The Li_Cd defect in HgCd₂S₃ (space group Fdd2, #43) (in the growth that favours it most) was studied in ML-r2SCAN+rVV10 with HSE06 band edges (remark: further charges may be stable), where its formation energy with the Fermi level at midgap equals 0.4 eV.
Within ML-HSE06 with spin–orbit coupling, ZnO/Ga₀.₂₅Al₀.₇₅N on GaN(0001) (remark: this method failed a lab check) is found to have a conduction-band edge of Al₀.₇₅Ga₀.₂₅N above that of ZnO of 1.3 eV.
Within ML-r2SCAN meta-GGA, the v_O⁰ defect in Ti₄V₇MoO₂₈ (space group R3, #146) (O-rich) is found to have a formation enthalpy of 3.2 eV.
In₂CuF₅ (space group P6₃, #173) was studied in ML-r2SCAN+U, where its effective mass of a hole (m*h) equals 7 mₑ.
YBi2H6Cl3 (space group P21/m) was studied in ML-HSE06 hybrid DFT, where its predicted Eg equals 2.8 eV.
V₄InCoO₁₂ (space group Pm, #6) was studied in ML-HSE06 hybrid DFT, where its ΔHf equals -2.2 eV per atom.
The V_O⁰ defect in Cu₂P₂O₇ (space group C2/c, #15) (O-rich) was studied in ML-r2SCAN meta-GGA, where its formation enthalpy equals 3.6 eV.
Within ML-r2SCAN meta-GGA, the (100) face of Ba₃CuNb₂O₉ (space group C2/m, #12) is found to have an E_surf of 1.0 J/m².
AlGaN₂(000-1) covered by Mo₃Si was studied in ML-r2SCAN meta-GGA, where its interface energy E_int equals 1.7 J/m².
Within an ML model of a dielectric-dependent hybrid with spin–orbit coupling, β-Ga₂O₃/β-In₀.₅Al₁.₅O₃ on β-Al₀.₇₅Ga₁.₂₅O₃(010) (remark: this method failed a lab check) is found to have a conduction-band edge of β-Al₁.₅In₀.₅O₃ above that of β-Ga₂O₃ of 0.8 eV.
the amorphous ZrO₂/crystalline HfAlN₂ interface was studied in ML-r2SCAN meta-GGA (remark: a learned potential made the glass), where its unrelaxed interfacial separation energy per unit area equals 3.6 J/m².
Ra₃Ni₄H₁₄ (space group P-3m1, #164) was studied in ML-r2SCAN meta-GGA, where its elastic shear modulus equals 26 GPa.